Machine-learning estimates, not calculations

We ran estimated HSE06 hybrid DFT on a complex of a substitutional C impurity at the N site and a substitutional Y impurity at the Ga site (C$_{N}$–Y$_{Ga}$) in alpha-GaN (remark: shallow levels aren't counted) and found that its transition level above valence band (0/-1) is 1.4 eV.

When a complex of a substitutional P impurity at the Ti site and an interstitial vanadium atom in anatase TiO$_2$ is calculated with surrogate HSE06 hybrid DFT (remark: shallow levels aren't counted), the transition level above valence band (+4/+3) is 2.66 eV.

We ran estimated HSE06 hybrid DFT on a complex of a substitutional Ge impurity at the Hf site and a substitutional Y impurity at the Si site (Ge$_{Hf}$–Y$_{Si}$) in hafnon (HfSiO$_4$) (remark: shallow levels aren't counted) and found that its transition level above valence band (-1/-3) is 5.39 eV.

When a complex of a substitutional Li impurity at the Al site and an interstitial Cr atom (Li$_{Al}$–Cr$_{i}$) in 2H-AlN is calculated with surrogate HSE06 hybrid DFT (remark: shallow levels aren't counted), the transition level above valence band (+2/+1) is 0.94 eV.